Surrogate-model predictions

estimated r2SCAN run on ZrO2 (P21/c), +3 state of interstitially diffusing Ta, monoclinic finished: activation energy for migration = 2.4 eV
ML-predicted r2SCAN run on LaAlO3 (R-3c), migration of interstitial manganese, rhombohedral, charge 0 finished: energy barrier for diffusion (excluding formation) = 1.43 eV
ML-estimated r2SCAN run on CdTe (F-43m), Pt migration by the interstitial mechanism, zinc-blende, charge +2 finished: hopping barrier for long-range diffusion = 0.94 eV
ML-r2SCAN run on α-quartz SiO2, interstitial Fe in charge state +3 finished: hopping barrier for long-range diffusion = 0.24 eV
surrogate HSE06 run on bixbyite Sc2O3, Pt_i^+2 finished: migration enthalpy = 2.1 eV
ML-predicted r2SCAN run on SiC (F-43m), vacancy-mediated Cu_C (V_C partner) [+1], 3C finished: hopping barrier for long-range diffusion = 4.83 eV
ML-predicted HSE06 run on BeO (P63mc), As migration by the vacancy mechanism, wurtzite, on O's site, paired with a vacancy of O, charge +1 finished: diffusion barrier = 4.3 eV
estimated HSE06 run on CaF2 (Fm-3m), interstitial Hf atoms in the +4 charge state, fluorite-type finished: energy barrier for diffusion (excluding formation) = 2.98 eV